Calculated results with some random noise added

{"compound": "sapphire (Al2O3)", "system": "first-neighbour pair formed by the H interstitial and the H_i defect", "method": "approximate HSE06", "binding energy for H_i(-1) + H_i(+1) → H_i–H_i(0) [eV]": 3.24}
{"compound": "4H-SiC", "space_group": "P63mc", "system": "P atom occupying a C site beside Be substituting for Si", "method": "approximate HSE06", "energy released by the reaction Be_Si(-1) + P_C(+1) → Be_Si–P_C(0) [eV]": 1.25}
{"compound": "polar orthorhombic HfO2", "system": "one F atom in place of a host O atom adjacent to one C atom in place of a host O atom", "method": "approximate HSE06", "remark": "the host may rearrange around C_O–F_O(+5); C_O–F_O(+5) may not be converged; the host may rearrange around C_O(+4)", "association energy for C_O(+4) + F_O(+1) → C_O–F_O(+5) [eV]": -0.19}
{"compound": "wurtzite AlN", "space_group": "P63mc", "system": "complex of a single H interstitial and Ca at a site normally held by Al at nearest-neighbour separation", "method": "approximate HSE06", "binding energy (positive if they attract) (Ca_Al(-1) + H_i(-1) → Ca_Al–H_i(-2)) [eV]": -0.7}
{"compound": "c-Si", "system": "Al on Si's site next to B on Si's site", "method": "approximate HSE06", "binding energy (positive if they attract) (Fermi level at the conduction band's bottom) [eV]": -0.21}